Formula, Functional, Remark, Predicted band gap energy by the Tauc method [eV]
amorphous Si60B40 oxynitride with 31% N, ML-r²SCAN with HSE06's shift, a learned potential made the glass; this method failed a lab check, 5.45
a-Ge₁₈Se₆₅S₁₇ (at.%), ML-r²SCAN with HSE06's shift, a learned potential made the glass; this method failed a lab check, 1.82
a-(Ta₂O₅)₀.₅₈₆(Al₂O₃)₀.₁₃₈(ZrO₂)₀.₂₄₁(SiO₂)₀.₀₃₄, ML-r²SCAN with HSE06's shift, a learned potential made the glass; this method failed a lab check, 4.78
a-Lu₀.₉₃Mg₀.₀₇O₁.₀₇N₀.₂₇, ML-r²SCAN with HSE06's shift, a learned potential made the glass; this method failed a lab check, 3.54